Estimated by a model fitted to DFT

[ML-estimated HSE] alpha-quartz SiO2 (space group P3221), Sn on Si's site next to interstitial vanadium (V, which isn't a vacancy) (remark: shallow levels aren't counted): double acceptor level (1-/2-) above E_v = 7.74 eV
[ML-HSE06] HfZrO4 (space group Pc), complex of an In atom occupying a Zr site and a Mg atom occupying a Hf site, an ordered alloy (remark: shallow levels aren't counted): transition level above valence band (+1/0) = 0.71 eV
[estimated HSE06] α-Al2O3, strontium atom occupying an aluminum site beside a Sn_Al substitution (remark: shallow levels aren't counted): +2/+1 level relative to the VBM = 0.48 eV
[estimated HSE06] bulk hexagonal BN, Al_B-Sr_B complex (remark: shallow levels aren't counted): transition level for -1/-2 relative to the VBM = 5.43 eV